Properties predicted by machine learning for possibly hypothetical materials (not simulated directly)

Task: estimate the ML-r2SCAN with HSE06 band edges result for C_N in luzonite-type Ga3InN4 (remark: further charges may be stable).
Answer: transition level above valence band (0/-1) 0.9 eV

Task: estimate the ML-r2SCAN+U result for TiV2MoO10 (P1).
Answer: bulk modulus 58 GPa

Task: estimate the ML-HSE06 hybrid DFT result for a (010)-oriented surface of holmium(III) selenide (Ho2Se3) (Cmc21) (from the bulk band edges) (remark: 4f levels left out).
Answer: ionization energy 6.1 eV

Q: What does ML-r2SCAN meta-GGA give for Pb5Lu3O12I (P63/m)?
A: The hole mass is 2.1 m_e.

Task: estimate the ML-r2SCAN meta-GGA result for Au3Sr2Si (Cm).
Answer: estimated band gap 0.0 eV

Task: estimate the ML-HSE06 + SOC result for Zn0.3125Cd0.6875Se/In0.8125Al0.1875P on Zn0.25Cd0.75Se(001) (remark: this method failed a lab check).
Answer: electron barrier from the first layer into the second 0.4 eV

Task: estimate the ML-r2SCAN meta-GGA result for Va_N (q = 0) in VTi3N (Cmcm) (N-rich chemical potentials).
Answer: defect formation energy 4.6 eV

Q: What does ML-r2SCAN+rVV10 give for a film of Sn(100) on ZnF2(110) (remark: this method failed a lab check)?
A: The work of separation is 0.5 J/m².

Task: estimate the ML-r2SCAN+rVV10 result for amorphous Nb44Bi43Ti9Al4 oxide (remark: a learned potential made the glass).
Answer: density 6.3 g/cm³

Q: What does ML-DD-RSH-CAM give for Mg_Sr in Ga2Sr3O6 (I4/mmm) (remark: further charges may be stable)?
A: The transition level above valence band (0/-1) is 4.5 eV.

Q: What does ML-r2SCAN+rVV10 give for amorphous Al52W48 oxide (remark: a learned potential made the glass)?
A: The density is 4.8 g/cm³.

Q: What does ML-r2SCAN meta-GGA give for the (100) surface of W2P3 (C2/m)?
A: The adsorption energy of F by r2SCAN is -0.7 eV.

Task: estimate the ML-r2SCAN meta-GGA result for Zr8Ge2C7 (P-31m).
Answer: bulk modulus 188 GPa

Q: What does ML-r2SCAN+rVV10 with HSE06 band edges give for P-62m CaAgP(10-10) on P63/mmc WS2(0001)?
A: The valence offset (film less substrate) is 1.4 eV.

Task: estimate the ML-HSE06 hybrid DFT result for amorphous Ga27Se73 (remark: a learned potential made the glass).
Answer: estimated gap without tail states 1.9 eV

Task: estimate the ML-r2SCAN meta-GGA result for tin dissolved at low concentration in fcc copper.
Answer: heat of solution from its element 0.5 eV